{"formula": "amorphous Si71Al11Zn10Ta8 oxide", "xc": "ML-r2SCAN with HSE06's shift", "remark": "a learned potential made the glass; this method failed a lab check", "estimated optical band gap (Tauc) [eV]": 5.61}
{"formula": "BaMgH₃Br", "sg": "Pnma", "case": "temperature: 300", "xc": "ML-r2SCAN", "direction-averaged phonon thermal conductivity of the isotopically pure crystal at 300 K from the Boltzmann transport equation with r2SCAN [W/(m·K)]": 1.73}
{"formula": "KAg2Sc3Te6", "sg": "Pmn21", "xc": "ML-r2SCAN+rVV10", "formation enthalpy [eV per atom]": -1.11}
{"formula": "Sc6NbTe2", "sg": "P-62m", "xc": "ML-r2SCAN", "plasma frequency [eV]": 1.71}